Surrogate-model predictions

the Sr2Ru3O10(100) [C2/m]/Al(110) [Fm-3m] interface was studied in ML-estimated r2SCAN+rVV10, where its ideal work of separation equals 2.68 J/m2.

Within ML-estimated r2SCAN+rVV10, the Mo3Ga(100) [Pm-3n]/Li(110) [Im-3m] interface is found to have an ideal work of separation of 2.17 J/m2.

Within ML-estimated r2SCAN+rVV10, the AuSn4(001) [Ccce]/As(0001) [R-3m] interface is found to have an ideal work of separation of 0.5 J/m2.

Within ML-estimated r2SCAN+rVV10, the PtIn2(110) [Fm-3m]/Cs(100) [Im-3m] interface is found to have an ideal work of separation of 0.99 J/m2.

the AgScSe2(10-12) [P-3m1]/YCuS2(100) [Pnma] interface was studied in ML-estimated r2SCAN+rVV10, where its ideal work of separation equals 0.83 J/m2.

Within ML-estimated r2SCAN+rVV10, P21/m ZrTe3(001) on Fd-3m MgAl2O4(110) (remark: this method failed a lab check: work of separation) is found to have an ideal work of separation of 0.41 J/m2.

the RuB2(110) [Pmmn]/Ru(10-10) [P63/mmc] interface was studied in ML-estimated r2SCAN+rVV10, where its ideal work of separation equals 4.49 J/m2.

Within ML-estimated r2SCAN+rVV10, the TaB(111) [Cmcm]/SiC2N4(111) [Pn-3m] interface (remark: this method failed a lab check: work of separation) is found to have an ideal work of separation of 1.72 J/m2.

F-43m TiNiSn(110) on Fm-3m RbI(110) was studied in ML-estimated r2SCAN+rVV10, where its ideal work of separation equals 0.58 J/m2.

Within ML-estimated r2SCAN+rVV10, a Sr(001)/Ca-terminated CaTiO3(010) (orthorhombic perovskite type) stack (remark: this method failed a lab check: a work of adhesion's change between two substrates) is found to have an ideal work of separation of 0.72 J/m2.

Within ML-estimated r2SCAN+rVV10, the ZrRh3(110) [Pm-3m]/Ta2B(101) [I4/mcm] interface is found to have an ideal work of separation of 6.47 J/m2.

the NaInSe2(11-20) [R-3m]/RbBr(100) [Fm-3m] interface was studied in ML-estimated r2SCAN+rVV10, where its ideal work of separation equals 0.32 J/m2.